Surrogate-model predictions

| Formula | Symmetry | System | Theory | Remark | Result |
|---|---|---|---|---|---|
| diamond cubic Si | Fd-3m | interstitial Fe next to interstitial Ni | estimated HSE06 | shallow levels aren't counted | ε(0/+) − E<sub>v</sub> 0.74 eV |
| m-ZrO<sub>2</sub> | - | W-Co pair (W<sub>Zr</sub>–Co<sub>i</sub>) | ML-estimated HSE06 | shallow levels aren't counted | ε(3-/2-) − E<sub>v</sub> 5.1 eV |
| zinc-blende CdTe | F-43m | Na-W pair (Na<sub>Cd</sub>–W<sub>Cd</sub>) | estimated HSE06 | shallow levels aren't counted | ε(0/+) − E<sub>v</sub> 0.93 eV |
| hafnium oxide HfO<sub>2</sub> | Pca2<sub>1</sub> | C-Lu pair (C<sub>O</sub>–Lu<sub>Hf</sub>) | ML-predicted HSE06 | shallow levels aren't counted | ε(+/2+) − E<sub>v</sub> 3.05 eV |
| 4H-SiC | - | P-Pd pair (P<sub>Si</sub>–Pd<sub>C</sub>) | estimated HSE06 | shallow levels aren't counted | ε(-/0) − E<sub>v</sub> 2.3 eV |
| hexagonal La<sub>2</sub>O<sub>3</sub> | P-3m1 | Ga-Si pair (Ga<sub>La</sub>–Si<sub>La</sub>) | surrogate HSE06 | shallow levels aren't counted | ε(+/2+) − E<sub>v</sub> 0.48 eV |
| rutile SnO<sub>2</sub> | - | Ca-Zn pair (Ca<sub>Sn</sub>–Zn<sub>Sn</sub>) | ML-HSE06 | shallow levels aren't counted | ε(4-/3-) − E<sub>v</sub> 2.61 eV |
| bixbyite In2O3 | Ia-3 | S on O's site next to interstitial N | ML-HSE06 | shallow levels aren't counted | ε(3+/6+) − E<sub>v</sub> 0.58 eV |